All values below are estimates from a machine-learned model of what the named method would give, not calculations or measurements. Some random noise has been added.

For the Mn interstitial added to a vacancy with two Se on neighbouring lattice sites in Ge, the incremental binding energy (separate cluster and interstitial minus the combined complex, all neutral) at the surrogate HSE06 level of theory is about 2.6 eV.
Here the interstitial-to-cluster binding energy for the complex formed when a single Zr interstitial joins the vacancy-centred Bi2V cluster in silicon (remark: all defects neutral) is given by surrogate HSE06 as 1.65 eV.
In surrogate HSE06, the neutral-pair binding energy associated with S substituting for Ge and a vacant Ge site in adjacent positions in the SiGe (F-43m) lattice is about 2.95 eV.
With exchange and correlation described by surrogate HSE06, the pairing energy (isolated neutral defects minus neutral pair, positive if bound) for an extra Zr atom between lattice sites immediately neighbouring the Co_Ge substitutional defect in SiGe, ordered as zinc blende (the real alloy is random) is about 2.19 eV.
[surrogate HSE06] The trapping energy (energy released when the neutral cluster binds one more neutral interstitial) for interstitial H attached to the Bi2V cluster in silicon is about 2.06 eV.
The value we adopt for the surrogate HSE06 binding energy of the 1NN complex of substitutional Al with a single Ni atom replacing Ge in germanium (remark: all defects neutral) is about 0.5 eV.
Within the surrogate HSE06 approximation, the pairing energy (isolated neutral defects minus neutral pair, positive if bound) for the nearest-neighbour configuration of substitutional O on the Ge site and P substituting for Si in SiGe, ordered as zinc blende (the real alloy is random) takes the value 1.21 eV.
The trapping energy (energy released when the neutral cluster binds one more neutral interstitial) obtained with surrogate HSE06 for one Na atom in an interstitial position attached to a vacant site bordered by four Ga in substitutional positions in Si (Fd-3m) is 2.0 eV.
With the surrogate HSE06 functional, the interstitial-to-cluster binding energy for a monovacancy with two Al substituted in its first shell in Si (Fd-3m) with an interstitial N atom attached (remark: all defects neutral) works out to 5.0 eV.
